Estimates, from a fitted model

Columns: ML-estimated lattice contribution to the thermal conductivity [W/m·K]; ML-estimated room-temperature thermal conductivity [W/(m K)]
Mg2.98Zn0.02Bi0.49Sb1.5Te0.01 (P-3m1): 0.77 1.23
ruthenium palladium arsenide (RuPdAs6): 4.39 3.42
barium hafnium arsenide (BaHfAs2): 2.99 1.87
calcium indium arsenide (Ca3In2As4): 1.46 1.85
dysprosium silver oxide (DyAgO2) (R-3m, #166): 12.1 5.6
RuAs2Te: 5.1 5.7
Mg0.94Fe4Sn2.414Ge9.656: 2.14 5.5
Ca3SiS: 1.89 1.69
EuMg2Pb2 intermetallic: 2.67 6.9
Na0.01Sb1.98STe2As0.02: 0.73 0.79
ZrAlMn2 intermetallic: 13.0 12.9
potassium tin telluride (K3Sn3Te11): 0.61 0.64
OsHg3 intermetallic (Im-3, #204): 1.56 9.6
tantalum cobalt nickel antimonide (Ta0.81Co0.95Ni0.05Sb): 2.68 3.18
Ca3.65Ce0.35Bi3: 1.06 0.92
NbGePd2: 1.90 8.8